Machine-learning estimates, not calculations

A nearest-neighbor Be_i–Li_Al pair in alpha-aluminum oxide was studied in ML-HSE06, where its binding energy (positive if they attract) (Li_Al(-2) + Be_i(+2) → Li_Al–Be_i(0)) equals 2.81 eV.